Approximate values from a learned model for known or invented materials:

an ML model of a calculation of effective masses (r2SCAN on HSE06's structure, without spin-orbit coupling) gives In5 P5 Se2 Zn2 (No. 44) an average hole effective mass of 0.51 m0.